# Surrogate-model predictions for real and hypothetical materials (not first-principles results)

| Compound | Symmetry | System | Functional | Remark | Result |
|---|---|---|---|---|---|
| amorphous Si76Hf24 oxynitride with 16% N | - | - | ML-r2SCAN with HSE06's shift | a learned potential made the glass; this method failed a lab check | estimated Tauc band gap 5.06 eV |
| a-Fe₅₉B₄₁ | - | - | ML-r²SCAN | a learned potential made the glass | formation energy per atom -0.04 eV/atom |
| Sr₃Tb | Pm3̄m | - | ML-r²SCAN | - | ħω_p 2.21 eV |
| GaFeSr₂O₅ | Pnma | - | ML-r2SCAN+U and HSE06 | - | ε(0) 14.0 |
| Al₂Te₃ | Cc | - | ML-r²SCAN | - | high-frequency relative permittivity 7.13 |
| PaH | Cccm | (010) surface | ML-r²SCAN | - | work function Φ 2.99 eV |
| SnFe₁₆Ti₄Hf₃ | P4̄3m | (211) surface | ML-r²SCAN | - | surface energy per unit area 2.46 J/m² |
| WSe₂ in bilayer form | - | - | ML-r2SCAN+rVV10 | this method failed a lab check | energy per unit area required to separate the layers 0.350 J/m² |
| CoS₂ (100) on AlN (101̄0) | - | - | ML-r2SCAN+rVV10 with HSE06 band edges | this method failed a lab check | Schottky barrier to the conduction band 3.37 eV |
| W₃SeO₁₂ | P1 | - | ML-r2SCAN+rVV10 | - | B0 69 GPa |
| Au₃Be gate on amorphous HfSiO₄ | - | - | ML-r²SCAN | a learned potential made the glass | unrelaxed Wad 0.99 J/m² |
| ZnCaOSe | Cmc2₁ | (130) surface, from the bulk band edges | ML-r²SCAN | - | ionization potential (IP) 5.10 eV |
| Ca₂As₂O₇ | P2₁/c | - | ML-r²SCAN | - | ΔEf -2.24 eV/atom |
| Bi₂CrO₄Cl | I4̄2m | - | ML-r²SCAN | - | CBM effective mass 0.49 mₑ |
| R-3m Bi2Te3(0001) on I-43m Ca4Al6O13(100) | - | - | ML-r2SCAN+rVV10 with HSE06 band edges | - | valence-band offset (Bi₂Te₃ minus Ca₄Al₆O₁₃) 1.32 eV |
| Al3Pb on amorphous ZrO2 | - | - | ML-r²SCAN | a learned potential made the glass | unrelaxed Wad 1.54 J/m² |
| Cu₁₂AlMn₆Si₃Ge₂ | P2 | (021) surface | ML-GGA-PBEsol | - | surface energy per unit area 1.66 J/m² |
| film of ZrGe on N-terminated diamond (110) | - | - | ML-r²SCAN | - | interface energy 4.42 J/m² |
| TiO₂ | Pbca | substitutional Sb on the Ti site (SbTi) | an ML model of the study of a defect (r2SCAN, against HSE06's band edges) | further charges may be stable | defect formation energy (DFE) with EF at the center of the band gap, under defect-favoring growth conditions -0.58 eV |
| AlRuHf₂ | P4₂/n | (201) surface | ML-r²SCAN | - | work function Φ 4.02 eV |
| PbRb₂S₃ | P1̄ | - | ML-r2SCAN+rVV10 | - | r2SCAN-BTE orientationally averaged lattice thermal conductivity at 300 K in the isotopically pure limit 0.53 W/mK |
| SrCuO2 | I41/amd | - | ML-r²SCAN | - | estimated band gap 1.00 eV |
| Al0.6875Ga0.3125Sb/AlAs0.375Sb0.625 on GaAs(110) | - | - | ML-HSE06 with spin–orbit coupling | this method failed a lab check | conduction-band offset (AlAs₀.₃₇₅Sb₀.₆₂₅ minus Al₀.₆₈₇₅Ga₀.₃₁₂₅Sb) 0.04 eV |
| In₀.₄₃₇₅Ga₀.₅₆₂₅As₀.₇₅Sb₀.₂₅/InP heterojunction, strained to InP (110) | - | - | ML-HSE06 with spin–orbit coupling | this method failed a lab check | valence-band offset (In₀.₄₃₇₅Ga₀.₅₆₂₅As₀.₇₅Sb₀.₂₅ minus InP) 0.77 eV |
| a-Se₅₈As₃₁Ga₇Si₄ | - | - | ML-r2SCAN+D3 | a learned potential made the glass | formation energy per atom -0.16 eV/atom |
| Fm-3m MgO(100) on P-3m1 MgAl2C2(10-11) | - | - | ML-r2SCAN+rVV10 with HSE06 band edges | - | valence-band offset (MgO minus MgAl₂C₂) -3.68 eV |
| SnGa₂BaAs₄ | Pc | - | ML-r2SCANh | - | high-frequency relative permittivity 11.3 |
| GaSb/Hg₀.₄₃₇₅Zn₀.₂₅Mg₀.₃₁₂₅Se heterojunction, strained to InP (001) | - | - | ML-HSE06 with spin–orbit coupling | this method failed a lab check | conduction-band offset (Hg₀.₄₃₇₅Zn₀.₂₅Mg₀.₃₁₂₅Se minus GaSb) -0.90 eV |
| RhHf₃Se | Cmcm | - | ML-r²SCAN | - | elastic shear modulus 58 GPa |
| BeCdTe₂ | I4̄2d | substitutional Li on the Cd site (LiCd), in the growth that favours it most | ML-r2SCAN+rVV10 with HSE06 band edges | further charges may be stable | formation energy with the Fermi level at midgap -0.40 eV |
| MgO (100) deposited on orthorhombic CsPbBr₃ (010) | - | - | ML-r2SCAN+rVV10 with HSE06 band edges | - | valence-band offset (MgO minus CsPbBr₃) -0.81 eV |
| Ru₂K₄OF₁₀ | I4/mmm | - | ML-r2SCAN and r2SCAN+rVV10 | - | high-frequency relative permittivity 3.04 |